Q: What does ML-r²SCAN with HSE06's shift give for amorphous Si73Ni16P11 oxide (remark: a learned potential made the glass; this method failed a lab check)?
A: The estimated Tauc band gap is 5.75 eV.